Approximate values from a learned model for possibly hypothetical materials (not calculations):

La2IrB10 (Pbam, No. 55) was studied in ML-r²SCAN, where its free-carrier plasma frequency equals 3.15 eV.

Within ML-r2SCAN, from the Fermi surface, YbNiGa4 (I4/m, No. 87) is found to have an average plasma frequency of 3.97 eV.

Within ML-r²SCAN, La4Ge5Si2 (P2/m, No. 10) is found to have a free-carrier plasma frequency of 3.19 eV.

Within ML-r²SCAN, ScMgPdBi (F-43m, No. 216) is found to have a free-carrier plasma frequency of 3.06 eV.

Within ML-r²SCAN, YNiPtGa (P-62m, No. 189) is found to have a free-carrier plasma frequency of 4.33 eV.

SrAg2Zn2 (C2/m, No. 12) was studied in ML-r²SCAN, where its free-carrier plasma frequency equals 5.22 eV.

Within ML-r²SCAN, Mg3CuIn (C2/m, No. 12) is found to have a free-carrier plasma frequency of 6.15 eV.

Within ML-r²SCAN, Sc2FeMnSi2 (P-4m2, No. 115) is found to have a free-carrier plasma frequency of 2.06 eV.

Ca4FeP4 (P-3m1, No. 164) was studied in ML-r2SCAN+rVV10, where its free-carrier plasma frequency equals 1.51 eV.

Within ML-r²SCAN, Zr2Cu2TlSiP2 (P-4m2, No. 115) is found to have a free-carrier plasma frequency of 3.74 eV.

Within ML-r²SCAN, Sc4AsMnS2 (P2/m, No. 10) is found to have a free-carrier plasma frequency of 2.48 eV.

Mg3In3Ag2 (Pmmm, No. 47) was studied in ML-r²SCAN, where its free-carrier plasma frequency equals 7.65 eV.